Machine-learning estimates for possibly hypothetical materials (not first-principles results).

[ML-r2SCAN+rVV10 with HSE06 band edges] NbAu2(10-11)/ScPtSb(110) stack (remark: this method failed a lab check): n-type barrier height = 0.82 eV